Surrogate-model predictions

compound, functional, remark, result
K(100)/LaRu2(100) interface, surrogate r2SCAN+rVV10, -, interface separation energy 1.07 J/m2
YGa2(0001)/Ru(10-11) interface, surrogate r2SCAN+rVV10, -, interface separation energy 3.65 J/m2
I41/a BaMoO4(001) on R-3m NaErS2(10-14), surrogate r2SCAN+rVV10, -, interface separation energy 0.77 J/m2
α-W(110)/BaSi2O5(100) interface, surrogate r2SCAN+rVV10, this method failed a lab check: work of separation, interface separation energy 0.25 J/m2
CsPbF3(100)/InOF(011) interface, surrogate r2SCAN+rVV10, -, interface separation energy 0.97 J/m2
TiRu(100)/TaMoN(001) interface, surrogate r2SCAN+rVV10, -, interface separation energy 4.2 J/m2
Ti5Te4(110)/Bi2O2Te(112) interface, surrogate r2SCAN+rVV10, this method failed a lab check: work of separation, interface separation energy 0.71 J/m2
SiTe2(0001)/Cu3Sn(001) interface, surrogate r2SCAN+rVV10, -, interface separation energy 0.84 J/m2
WC(11-20)/IrO2(100) interface, surrogate r2SCAN+rVV10, -, interface separation energy 3.87 J/m2
interface between Au(001) and TiN(110), surrogate r2SCAN+rVV10, "this method has passed no lab check, and failed one on pairs that react", work of interfacial separation per unit area 2.32 J/m2
P6422 TaSi2(0001) on R-3m RbHoSe2(10-14), surrogate r2SCAN+rVV10, this method failed a lab check: work of separation, interface separation energy 1.02 J/m2
TaC(100)/FeAl3Si2(100) interface, surrogate r2SCAN+rVV10, -, interface separation energy 1.69 J/m2